Crystal  Theory  Remark  Density [g/cm³]
amorphous Fe48Co23Si20B9  ML-r²SCAN  a learned potential made the glass  7.10